Properties predicted by machine learning for materials that may not exist.

Compound; Symmetry; Functional; Remark; Result
(121)-oriented La₃BSe₂ surface; Immm; ML-DFT-r2SCAN; -; surface energy 0.61 J/m^2
Bi₂O₂Se (101) (I4/mmm) covered by MoO₂ (100) (P4₂/mnm); -; ML-r2SCAN+rVV10; this method failed a lab check; work per unit area to separate the interface into two free surfaces 0.33 J/m^2